{"compound": "Y2Zn3Pt2", "space_group": "C2/m", "method": "ML-r2SCAN", "density of electronic states at εF [per eV per atom]": 0.483}